Estimates for ideal, clean interfaces

Q: What does estimated r2SCAN+rVV10 give for I4/mmm ZrH2(101) on Pnnm RuSb2(010) (remark: this method failed a lab check: work of separation)?
A: The W_sep is 1.58 J m-2.

Task: estimate the estimated r2SCAN+rVV10 result for the P6₃/mmc Mg(10-10)/Pnma NaMgF₃(001) interface (remark: this method failed a lab check: work of separation).
Answer: W_sep 0.62 J m-2

Q: What does estimated r2SCAN+rVV10 give for R-3m Sb2Te2Se(0001) on Pnma TaVO5(101)?
A: The W_sep is 0.22 J m-2.

Task: estimate the estimated r2SCAN+rVV10 result for P4/mbm V3B2(100) on F-43m ZnS(110) (remark: this method failed a lab check: work of separation).
Answer: W_sep 2.25 J m-2

Q: What does estimated r2SCAN+rVV10 give for Ir(111)/tugarinovite-structured MoO₂(010) (remark: this method has passed no lab check, and failed one on pairs that react)?
A: The W_sep is 1.83 J m-2.

Task: estimate the estimated r2SCAN+rVV10 result for Al(001)/A-type sesquioxide-structured La₂O₃(0001) (remark: this method failed a lab check: a work of adhesion's change between two substrates).
Answer: W_sep 1.11 J m-2

Q: What does estimated r2SCAN+rVV10 give for the Fm-3m Rb₂O(111)/Fm-3m LiI(110) interface?
A: The W_sep is 0.26 J m-2.

Q: What does estimated r2SCAN+rVV10 give for the I4₁/amd Sn(110)/Fd-3m Bi₂Sn₂O₇(110) interface (remark: this method failed a lab check: work of separation)?
A: The W_sep is 0.69 J m-2.

Task: estimate the estimated r2SCAN+rVV10 result for Ga(010)/rutile-structured ZnF₂(110) (remark: this method failed a lab check: a work of adhesion's change between two substrates).
Answer: W_sep 0.64 J m-2

Task: estimate the estimated r2SCAN+rVV10 result for the Fm-3m Ag(100)/Pm-3m YZn(100) interface.
Answer: W_sep 2.36 J m-2

Task: estimate the estimated r2SCAN+rVV10 result for R-3m Y2C(10-14) on P63/mmc PtSb(10-11).
Answer: W_sep 2.84 J m-2

Q: What does estimated r2SCAN+rVV10 give for the Cmcm ScGe(001)/P-3m1 ZrTe₂(0001) interface?
A: The W_sep is 0.8 J m-2.

Task: estimate the estimated r2SCAN+rVV10 result for the R-3m BaGeF₆(11-20)/Cmcm SnSe(111) interface.
Answer: W_sep 0.23 J m-2

Task: estimate the estimated r2SCAN+rVV10 result for the Cmcm Nb₂B₃(010)/P6₃/mmc CuS(0001) interface.
Answer: W_sep 3.55 J m-2

Task: estimate the estimated r2SCAN+rVV10 result for the P6₃/mmc Mo₂GaC(10-10)/Fm-3m PbTe(110) interface (remark: this method failed a lab check: work of separation).
Answer: W_sep 0.81 J m-2

Task: estimate the estimated r2SCAN+rVV10 result for the Cmcm CrB(010)/I4₁/amd Mo₂N(001) interface.
Answer: W_sep 5.92 J m-2